A machine-learned model estimated all of the following values to approximate the stated functional; they are not calculations or measurements. Some random noise has been added.

For reference, the estimated HSE06 sequential binding energy (energy with which the preformed neutral cluster holds one further neutral interstitial) for the lithium interstitial trapped by a monovacancy with one N substituted in its first shell in diamond cubic Si is about 2.0 eV.
As for an Au interstitial defect next to a Ta atom occupying a Si lattice site in zircon (ZrSiO₄), the binding energy (positive if they attract) (between neutral defects) with estimated HSE06 comes out at 3.5 eV.
At the estimated r2SCAN+rVV10 level, the relaxed separation work for the Pd(111)/ZnWO4(010) (wolframite type) boundary decorated with nitrogen at 0.20 monolayer coverage (remark: this method failed a lab check: a work of adhesion's change between two substrates) is about 0.8 J/m².
Entry for Ag(111) deposited over 8.2 atoms/nm² of sulfur on LaOBr(001) (matlockite type) (remark: not checked against measurements): estimated r2SCAN work of separation = 0.1 J/m².
Note that the estimated r2SCAN interfacial segregation energy (energy at the preferred interface site, taking the semiconductor interior as zero) for the copper interstitial located at the Si(111)/Lu3Si5 boundary (remark: an idealized interface) is about -1.01 eV.
For the interfacial work of separation for Pd(111) on SiO2(101) (α-cristobalite structure) with 8.6 atoms of boron per square nanometre trapped beneath the film (remark: not checked against measurements), the estimated r2SCAN value is 0.11 J/m².
For a system consisting of the Pt-Ta pair (Pt_Be–Taᵢ) in wurtzite beryllia (P6₃mc), the estimated HSE06 E_b (positive means attraction) for neutral defects is 4.3 eV.
For nitrogen at a site normally held by Si at the buried interface of ScGa3-covered Si(110) (remark: an idealized interface), estimated r2SCAN gives the segregation energy (best interface site versus semiconductor bulk, negative values favour pile-up) as -2.6 eV.
The association energy (isolated defects minus complex) for neutral pair from neutral constituents for Ge on Mg's site next to interstitial N in MgO (Fm-3m), according to estimated HSE06, is 4.4 eV.
The association energy (neutral defects, positive if bound) that estimated HSE06 assigns to N incorporated on the O sublattice complexed with vanadium incorporated on the La sublattice in hexagonal La2O3 (P-3m1) is 4.6 eV.
Question: For the hafnium interstitial at the plane of contact between Be (hcp) and Ge(110) (remark: an idealized interface), what is the interface segregation energy (lowest-energy interface site minus semiconductor bulk site) in estimated r2SCAN? Answer: about -2.82 eV.
The estimated r2SCAN segregation energy per atom (most stable interface position minus a position inside the semiconductor) for nitrogen on the Ge sublattice in the interfacial region of ZrSi/Ge(111) (remark: an idealized interface) is -3.74 eV.
Applied to the Fe3Si/Si(111) interface with the Se_Si substitutional defect (remark: an idealized interface), estimated r2SCAN gives the best-site segregation energy (interface minus semiconductor interior) as -1.78 eV.
Estimated HSE06 predicts the binding energy E_b for neutral pair from neutral constituents (positive means attraction) for the Cd_Si-Fe_i complex in Si to be 1.6 eV.
